| crystal | symmetry | method | incompressibility K [GPa] |
|---|---|---|---|
| tetragonal NbHf5Ge2 | No. 115 | ML-r²SCAN | 133 |
| Ba2Fe3P | P63/mmc | ML-r²SCAN | 39 |
| tetragonal SnZn2Pt9 | No. 123 | ML-r²SCAN | 230 |
| cubic Ru4BaP12 | No. 204 | ML-r²SCAN | 166 |
| orthorhombic MgSeCNCl | No. 62 | ML-r²SCAN | 28 |
| Mg3WIn2N2 | P3m1 | ML-r²SCAN | 95 |
| Hf2Ni6Ga | P-3m1 | ML-r²SCAN | 182 |
| orthorhombic Co6Sr4O19 | No. 33 | ML-r²SCAN | 90 |
| AgTaF6 | R-3 | ML-r²SCAN | 9 |
| tetragonal SnNi6W | No. 123 | ML-r²SCAN | 219 |
| rhombohedral GaCo2GeO6 | No. 146 | ML-r2SCAN+U | 219 |
| orthorhombic SnFeF5 | No. 71 | ML-r²SCAN | 67 |